formula; symmetry; system; theory; remark; transition level above valence band (+1/0) [eV]
bismuth vanadium oxide Bi4V2O11; #2; I on the O site; ML-HSE; further charges may be stable; 2.33
ThNI; #129; S on the N site; ML-HSE; further charges may be stable; 3.68